Machine-learning estimates, not calculations

- silicon-I, pair made of Sb at a substitutional site and Pd at a substitutional site (Sb_Si–Pd_Si): ML-estimated HSE06 hybrid DFT (remark: shallow levels aren't counted) transition level above valence band (0/-1) 1.01 eV
- alpha-alumina in R-3c, pair made of a native O interstitial and substitutional Re on the Al site (O_i–Re_Al): estimated HSE06 hybrid DFT (remark: shallow levels aren't counted) transition level above valence band (-3/-4) 7.83 eV